Estimated by a model fitted to DFT

At the surrogate r2SCAN+rVV10 level, Im-3m Na(110) on I-42m Cu2ZnSiTe4(110) (remark: this method failed a lab check: work of separation) shows a work of separation of 0.96 J/m².
According to surrogate r2SCAN+rVV10, P-62m TaN(11-20) on Cmcm CaAg(010) has a work of separation of 1.9 J/m².
At the surrogate r2SCAN+rVV10 level, MoS2(0001) (P63/mmc) with a ScAl3(110) (Pm-3m) overlayer (remark: this method failed a lab check: work of separation) shows a work of separation of 0.93 J/m².
According to surrogate r2SCAN+rVV10, PdS(110) (P42/m) with a Nb3B4(001) (Immm) overlayer (remark: this method failed a lab check: work of separation) has a work of separation of 2.9 J/m².
At the surrogate r2SCAN+rVV10 level, the Tl(0001)/β-silicon nitride-structured Si3N4(0001) interface (remark: this method failed its lab check) shows a work of separation of 0.75 J/m².
At the surrogate r2SCAN+rVV10 level, Au(111) on Zr-ended CaZrO3(010) (orthorhombic perovskite structure) (remark: this method failed a lab check: a work of adhesion's change between two substrates) shows a work of separation of 1 J/m².
According to surrogate r2SCAN+rVV10, R-3m Pt2Te3(0001) on R-3m RbTmO2(0001) (remark: this method failed a lab check: work of separation) has a work of separation of 0.29 J/m².
According to surrogate r2SCAN+rVV10, V(110) (Im-3m) with a Ni2In3(10-10) (P-3m1) overlayer has a work of separation of 3.65 J/m².
According to surrogate r2SCAN+rVV10, Co(110) (Fm-3m) with a W2C(101) (Pbcn) overlayer has a work of separation of 5.04 J/m².
According to surrogate r2SCAN+rVV10, ZrMo2O8(001) (C2/c) with a Si3N4(10-10) (P31c) overlayer has a work of separation of 1.43 J/m².
According to surrogate r2SCAN+rVV10, Na2Se(110) (Fm-3m) with a V3Sb(110) (Pm-3n) overlayer (remark: this method failed a lab check: work of separation) has a work of separation of 1.52 J/m².
According to surrogate r2SCAN+rVV10, YAg(110) (Pm-3m) with a Ti9Se2(010) (Pbam) overlayer has a work of separation of 1.98 J/m².
According to surrogate r2SCAN+rVV10, CaPtO3(010) (Cmcm) with a TaNi2(001) (I4/mmm) overlayer (remark: this method failed a lab check: work of separation) has a work of separation of 3.45 J/m².
According to surrogate r2SCAN+rVV10, Ca(001) on MgSiN2(100) (β-NaFeO2 structure) (remark: this method failed its lab check) has a work of separation of 1.77 J/m².
According to surrogate r2SCAN+rVV10, SeO2(100) (P42/mbc) with a K2SO4(001) (Pnma) overlayer has a work of separation of 0.22 J/m².
According to surrogate r2SCAN+rVV10, C2/m Nb2Se(001) on Fm-3m Pt(111) has a work of separation of 2.43 J/m².
According to surrogate r2SCAN+rVV10, Pa-3 SrN2O6(110) on F-43m AlP(110) has a work of separation of 0.57 J/m².
According to surrogate r2SCAN+rVV10, I4/mcm Pt3Ge(101) on P63/mmc Sm(0001) has a work of separation of 3.9 J/m².
According to surrogate r2SCAN+rVV10, Pa-3 MgTe2(100) on Cmcm CsCuO(100) has a work of separation of 0.46 J/m².
At the surrogate r2SCAN+rVV10 level, Ir(001) on Ti-ended Ti2AlN(0001) (211 MAX structure) (remark: this method has passed no lab check, and failed one on pairs that react) shows a work of separation of 7.34 J/m².
According to surrogate r2SCAN+rVV10, CoGe(100) (C2/m) with an Y4C5(010) (Pbam) overlayer has a work of separation of 3.12 J/m².
At the surrogate r2SCAN+rVV10 level, ZrC(100) (Fm-3m) with a Ti3AlC(100) (Pm-3m) overlayer shows a work of separation of 2.75 J/m².
At the surrogate r2SCAN+rVV10 level, WSe2(0001) (P63/mmc) with a Ta5N6(0001) (P63/mcm) overlayer (remark: this method failed a lab check: work of separation) shows a work of separation of 1.58 J/m².
According to surrogate r2SCAN+rVV10, LaSn3(100) (Pm-3m) with a CuAl2(101) (I4/mcm) overlayer has a work of separation of 1.7 J/m².